{"compound": "Zr3PdSi2Sr2Ga", "space_group": "Amm2", "method": "ML-r2SCAN", "G [GPa]": 45}